Machine-learning estimates, not calculations

When a lithium(100)/HfRu(110) stack is calculated with ML-predicted r2SCAN+rVV10, the work of separation W_sep is 2.1 J m⁻². When a Co2MnGe(100)/manganese arsenide (10-10) stack is calculated with ML-predicted r2SCAN+rVV10, the work of separation W_sep is 2.8 J m⁻². When an yttrium monoselenide (100)/SrPd2(111) stack is calculated with ML-predicted r2SCAN+rVV10, the work of separation W_sep is 1.2 J m⁻². We ran ML-predicted r2SCAN+rVV10 on a BaMoO3(111)/ScAlN2(100) [wurtzite (11-20)] stack (remark: this method failed a lab check: work of separation) and found that its work of separation W_sep is 2.2 J m⁻². When Pm-3m ScPt3(111) on Fm-3m LaH2(110) is calculated with ML-predicted r2SCAN+rVV10, the work of separation W_sep is 2.2 J m⁻². When F-43m YPtSb(110) on Pnma GdScO3(100) is calculated with ML-predicted r2SCAN+rVV10, the work of separation W_sep is 1.2 J m⁻². We ran ML-predicted r2SCAN+rVV10 on an YPd3(110)/ruthenium(0001) stack and found that its work of separation W_sep is 3.6 J m⁻². When a gadolinium scandate (110)/4H silicon carbide (11-20) stack is calculated with ML-predicted r2SCAN+rVV10, the work of separation W_sep is 2.9 J m⁻². When a zinc thiogallate (100)/hexagonal gallium nitride (11-20) stack is calculated with ML-predicted r2SCAN+rVV10, the work of separation W_sep is 0.8 J m⁻². When a manganese antimonide (10-10)/rhodium silicide (110) stack is calculated with ML-predicted r2SCAN+rVV10, the work of separation W_sep is 1.8 J m⁻². We ran ML-predicted r2SCAN+rVV10 on a tantalum dioxide (100)/LaPd3(111) stack and found that its work of separation W_sep is 1.7 J m⁻². We ran ML-predicted r2SCAN+rVV10 on P-6m2 WC(10-11) on R-3m TlBiTe2(0001) (remark: this method failed a lab check: work of separation) and found that its work of separation W_sep is 1.4 J m⁻².